Estimates, from a fitted model

For each compound: ML-estimated bulk modulus [gigapascals]; ML-estimated volume per atom [Å³/atom]; ML-estimated highest phonon frequency [cm⁻¹]
SnEr2O4 | 100, 15.4, 628
AlS2 | 45, 19.7, 528
Rb0.95K0.05B5.67 [Pm-3m] | 130, 11.3, 1172
ScCo2O5 | 180, 10.2, 739
KInSi2O6 | 90, 12.9, 1060
Mo6Br2O11 | 80, 14.0, 805
Ni3W3N | 340, 11.9, 586
AgTe4Ni | 50, 25, 198